# Predictions of a model fitted to DFT for known or invented materials

ML-r2SCAN meta-GGA run on Co8Zn3TiLa in #220 finished: predicted VBM–CBM gap = 0.0 eV
ML-r2SCAN meta-GGA run on GaCoFe2 in #123 finished: bare plasma frequency ωpl = 5.5 eV
ML-HSE06 hybrid DFT run on La2TeO6 in #19, (012) surface, from the bulk band edges finished: ionization potential = 7.2 eV
ML-r²SCAN+rVV10 with HSE06 band edges run on SnGeS3 in #14, vacancy on the germanium sublattice (V_Ge) (remark: further charges may be stable) finished: (0/−) acceptor level above the valence band = 0.6 eV